Surrogate-model predictions for known or invented materials (not simulated directly):

With ML-HSE06, we obtain for Ge2 Ra1 Sb2 (space group I4/mmm) an estimated E_g of 0.00 eV.
With ML-r2SCAN+rVV10, we obtain for amorphous 73.9Sc₂O₃–26.1BaO (mol%) (remark: a learned potential made the glass) a modulus of elasticity in tension of 108 GPa.
Calculations on GaP/In0.25Al0.75As0.875P0.125 on GaAs(001) with ML-HSE06 with spin–orbit coupling (remark: this method failed a lab check) yield a ΔE_c (In₀.₂₅Al₀.₇₅As₀.₈₇₅P₀.₁₂₅ relative to GaP) of 0.14 eV.
Calculations on Ge1 La4 Zn3 (space group P4/mmm) with ML-r2SCAN yield an estimated E_g of 0.00 eV.
With ML-r2SCAN+D4, we obtain for Bi1 Cr18 In3 Ni1 Te25 (space group P2/m) a K_0 of 43.1 GPa.
Calculations on bismuth titanate (Bi₄Ti₃O₁₂) (space group I2₁2₁2₁) with ML-r2SCAN yield an E_f of -2.26 eV per atom.
Calculations on Ag3 Ca1 Y2 (space group P-3m1) with ML-r2SCAN yield an E_f of -0.29 eV per atom.
With ML-r2SCAN, we obtain for S6 Se3 Ta2 (space group P-1) an ε_elec from r2SCAN of 7.86.
With ML-r2SCAN+rVV10 with HSE06 band edges, we obtain for interstitial H in BeCdTe2 (space group I-42d) (in the growth that favours it most) (remark: further charges may be stable) an E_form (E_F at midgap) of 1.77 eV.
Calculations on an interstitial hydrogen atom (Hᵢ) in titanium trisulfide (TiS₃) (space group P2₁/m) with ML-HSE06 (remark: further charges may be stable) yield a (+/0) thermodynamic transition level above the valence band edge of 0.97 eV.
Calculations on a Pt₂Si contact on SiGe(100) with ML-r2SCAN yield an interfacial energy of 0.57 J/m^2.
Calculations on Zr on Y's site in YCuSe2 (space group C2/m) (in the growth that favours it most) with ML-r2SCAN with HSE06 band edges (remark: further charges may be stable) yield an E_form (E_F at midgap) of 0.89 eV.
Calculations on Mn4 Rh8 Sn3 Y2 (space group P3m1) with ML-r2SCAN yield an estimated E_g of 0.00 eV.
With ML-r2SCAN, we obtain for a Ni₃Sb contact on AlAs(001) an interfacial energy of 0.83 J/m^2.
Calculations on the Fe9 Y2 Zr1 (0001) surface (space group R-3m) with ML-r2SCAN yield a vacuum work function of 2.90 eV.
Calculations on I-42d CaGeN2(101) on C2/c SrAl4O7(100) with ML-r2SCAN+rVV10 with HSE06 band edges yield a ΔE_v (CaGeN₂ relative to SrAl₄O₇) of 2.16 eV.
Calculations on a Fe₃Pt gate on amorphous HfO₂, with 7 O/nm² at the interface with ML-r2SCAN (remark: a learned potential made the glass; this method failed a lab check) yield a metal gate effective work function of 5.25 eV.
Calculations on TmCa3Al8 (space group P21/m) with ML-r2SCAN, from the Fermi surface yield an average plasma frequency ω_p of 3.56 eV.
Calculations on a-Ge₃₇Sb₁₂S₅₁ with ML-r2SCAN+rVV10 (remark: a learned potential made the glass) yield a density of 3.80 g/cc.
Calculations on a neutral scandium vacancy defect (v_Sc) in Pt2 Sc1 (space group Fd-3m) (Sc-rich limit) with ML-r2SCAN yield a defect formation energy of 2.46 eV.
With ML-r2SCAN+rVV10, we obtain for a-Sr₂₂Se₄₂Te₃₆ (remark: a learned potential made the glass) a density of 5.08 g/cc.
Calculations on Au8 Ge1 Mg2 (space group I4mm) with ML-r2SCAN yield an E_f of -0.22 eV per atom.
Calculations on β-Al₀.₂₅In₀.₅Ga₁.₂₅O₃/β-AlₓIn₁₋ₓGaO₃ (x = 0.5), coherently strained to (−201)-oriented β-AlIn₀.₂₅Ga₀.₇₅O₃ with an ML model of a dielectric-dependent hybrid with spin–orbit coupling (remark: this method failed a lab check) yield a ΔE_c (β-Al₀.₅In₀.₅GaO₃ relative to β-Al₀.₂₅In₀.₅Ga₁.₂₅O₃) of 0.14 eV.
With ML-r2SCAN with HSE06 band edges, we obtain for molybdenum substituting for boron (Mo_B) in B4 Ni1 O7 (space group Pmn2₁) (at the defect's most favorable μ limit) (remark: further charges may be stable) an E_form (E_F at midgap) of 3.91 eV.